Properties predicted by machine learning for known or invented materials.

With ML-r2SCAN, we obtain for Y as a dilute alloying solute in Sn (space group #227) an impurity solution energy relative to its pure element of 0.08 eV.